Estimated by a model fitted to DFT

## calcium(001)/calcium oxide (001) stack
ML-estimated r²SCAN+rVV10 results
remark: this method failed a lab check: a work of adhesion's change between two substrates
separation work: 0.53 J/m2

## CuPd(110)/barium tungstate (101) stack
ML-estimated r²SCAN+rVV10 results
remark: this method failed a lab check: a work of adhesion's change between two substrates
separation work: 0.64 J/m2

## iron platinum (001) on an arsenic pentoxide (100) substrate
ML-estimated r²SCAN+rVV10 results
remark: this method failed a lab check: work of separation
ideal work of separation (W_sep): 2.88 J/m2

## Fm-3m Cu(111) on P63mc CdSe(0001)A
ML-estimated r²SCAN+rVV10 results
remark: this method failed a lab check: work of separation
ideal work of separation (W_sep): 1.31 J/m2

## niobium iron antimonide (110) on a rhombohedral molybdenum disulfide (0001) substrate
ML-estimated r²SCAN+rVV10 results
ideal work of separation (W_sep): 0.75 J/m2

## ScNiBi(110) on a cesium auride (110) substrate
ML-estimated r²SCAN+rVV10 results
ideal work of separation (W_sep): 1.18 J/m2

## ZrIr₃(100) on a platinum(110) substrate
ML-estimated r²SCAN+rVV10 results
ideal work of separation (W_sep): 5.31 J/m2

## calcium(110) on a copper(110) substrate
ML-estimated r²SCAN+rVV10 results
ideal work of separation (W_sep): 2.34 J/m2

## nickel monoboride (010) on a lanthanum dihydride (111) substrate
ML-estimated r²SCAN+rVV10 results
ideal work of separation (W_sep): 2.05 J/m2

## nickel monosilicide (011) on a hafnium diselenide (0001) substrate
ML-estimated r²SCAN+rVV10 results
remark: this method failed a lab check: work of separation
ideal work of separation (W_sep): 0.59 J/m2

## Cmcm TaB(111) on I4/mmm TiH2(101)
ML-estimated r²SCAN+rVV10 results
ideal work of separation (W_sep): 3.4 J/m2

## palladium(111)/Si-ended ruthenium monosilicide (111) stack
ML-estimated r²SCAN+rVV10 results
remark: this method has passed no lab check, and failed one on pairs that react
separation work: 4.29 J/m2

## lithium triborate (100) on a lithium selenide (110) substrate
ML-estimated r²SCAN+rVV10 results
ideal work of separation (W_sep): 0.66 J/m2

## Pnma Ru2Si(010) on Pm-3m PrHg(110)
ML-estimated r²SCAN+rVV10 results
ideal work of separation (W_sep): 3.26 J/m2

## yttrium(0001)/tin monoxide (001) stack
ML-estimated r²SCAN+rVV10 results
remark: this method failed a lab check: a work of adhesion's change between two substrates
separation work: 1.08 J/m2

## tin(101) on a Ni₂In₃(0001) substrate
ML-estimated r²SCAN+rVV10 results
ideal work of separation (W_sep): 1.54 J/m2

## Cr₃C(010) on a SrMg(111) substrate
ML-estimated r²SCAN+rVV10 results
ideal work of separation (W_sep): 2.6 J/m2

## VFeSb(110) on a lead fluoride (110) substrate
ML-estimated r²SCAN+rVV10 results
ideal work of separation (W_sep): 1.18 J/m2

## BaAg₂(112) on a LaGa₂(10-12) substrate
ML-estimated r²SCAN+rVV10 results
ideal work of separation (W_sep): 1.48 J/m2

## bismuth(01-12) on a sodium bromide (100) substrate
ML-estimated r²SCAN+rVV10 results
remark: this method failed a lab check: work of separation
ideal work of separation (W_sep): 0.2 J/m2

## BaNb₇O₉(001) on a barium zincate (01-12) substrate
ML-estimated r²SCAN+rVV10 results
remark: this method failed a lab check: work of separation
ideal work of separation (W_sep): 1.5 J/m2

## zinc aluminate (110) on a lithium fluoride (100) substrate
ML-estimated r²SCAN+rVV10 results
ideal work of separation (W_sep): 0.75 J/m2

## TiIr₃(111) on a Ta₃AlC₂(0001) substrate
ML-estimated r²SCAN+rVV10 results
ideal work of separation (W_sep): 5.94 J/m2

## titanium carbide (100) on a tantalum nitride (10-10) [P-62m] substrate
ML-estimated r²SCAN+rVV10 results
ideal work of separation (W_sep): 2.79 J/m2